Machine-learned estimates follow: all values approximate what the named method would give, and none is a calculation or measurement. Some random noise has been added.

For the Cu(001)/C-terminated tungsten carbide-type WC(0001) junction incorporating 12.7 atoms/nm² of Si (remark: not checked against measurements), the work of separation at the ML-r2SCAN level of theory is about 2.86 J/m².
ML-r2SCAN puts the work of adhesion (energy per area to part the interface into relaxed surfaces, leaving the impurity where the energy is lower) for Nb(110) deposited over a sheet density of 2.3e14 Si atoms per cm² on rock salt-type TiN(110) (remark: not checked against measurements) at 3.3 J/m².
Property: impurity-modified work of separation; system: the interface between Pd(001) and Pd-terminated delafossite-type PdCoO2(0001) containing H at an areal density of 8.5 nm^-2 (remark: not checked against measurements); ML-r2SCAN value: 2.8 J/m².
Density functional theory with ML-r2SCAN puts the film-substrate work of separation (including relaxation, with the impurity remaining on the surface where it is more stable) for a layer of Pd(111) on a substrate of HfO2(101) (tetragonal zirconia type) with 1.3e15 O atoms per square centimetre sandwiched between them (remark: not checked against measurements) at 0.1 J/m².
The interfacial work of separation (both surfaces relaxed, impurity retained by the one that binds it more strongly) obtained with ML-r2SCAN for RuAl(110) deposited over a sheet density of 4.2e14 F atoms per cm² on B-terminated aluminium diboride-type ZrB2(0001) (remark: not checked against measurements) is 2.30 J/m².
In the case of a layer of In(101) on a substrate of fluorite-type BaF2(111) with 7.6 atoms of S per square nanometre sandwiched between them (remark: this method failed a lab check: a work of adhesion's change between two substrates), the separation energy per unit area (after relaxation, impurity kept on the side that minimizes the energy) from ML-r2SCAN+rVV10 is 0.41 J/m².
ML-r2SCAN+rVV10 predicts the relaxed work of adhesion for Sb(0001) on TaN-terminated ε-Fe2N-type Ta2N(-12-11) with an amount of O equivalent to 1.57 ML between them (remark: this method has passed no lab check, and failed one on pairs that react) to be 0.4 J/m².
Within the ML-r2SCAN approximation, the relaxed work of adhesion for a layer of Rh(001) on a substrate of zircon-type ScPO4(100) with Cl impurities at 1.1e15 cm⁻² sandwiched between them (remark: not checked against measurements) takes the value 0.1 J/m².
At the ML-r2SCAN level, the relaxed separation energy per unit area for the interface between Cr(110) and rock salt-type VN(110) containing O impurities at 2.8e14 cm⁻² (remark: not checked against measurements) is about 3.3 J/m².
Checked the ML-r2SCAN work of separation for the TiAl(101)/HfO2(001) (tetragonal zirconia type) junction incorporating O at an areal density of 6.5 nm^-2 (remark: not checked against measurements) and got about 1.44 J/m².
The ML-r2SCAN data give the work of adhesion (energy per area to part the interface into relaxed surfaces, leaving the impurity where the energy is lower) for the Ni(001)/lithium niobate-type LiTaO3(11-20) stack with P at 2/3 monolayer coverage between the layers (remark: not checked against measurements) as about 0.9 J/m².
